Approximate values from a learned model for materials that may not exist (not simulated directly):

monoclinic strontium dialuminate (space group C2/c) by an ML model of a calculation of effective masses (r2SCAN on HSE06's structure, without spin-orbit coupling) -> average effective mass of holes 2.21 m_e
monoclinic Cs2TlYCl6 (space group P21/c) by ML-r2SCAN+rVV10 -> hole eff. mass 1.28 m_e
Sr2HoRuO6 (space group P21/c) by ML-r²SCAN -> hole eff. mass 3.7 m_e
monoclinic VSbO5 (space group P21) by ML-r²SCAN -> hole eff. mass 4.1 m_e